Properties predicted by machine learning for real and hypothetical materials

## NaInF4 in I41/a
ML-r²SCAN results
ionic permittivity: 7.6